A fitted model's guesses for possibly hypothetical materials

[ML-r²SCAN+rVV10] FeB-type ZrGe(001) with an orthorhombic TiGe2(111) overlayer, coincidence cell 2 (remark: this method failed a lab check): work of separation = 2.1 J/m²
[ML-r²SCAN with HSE06 band edges] YOCl [P4/nmm, tetragonal], antisite chlorine on the oxygen sublattice, growth conditions giving the lowest defect formation energy (remark: further charges may be stable): formation energy with Fermi level in mid gap = 0.4 eV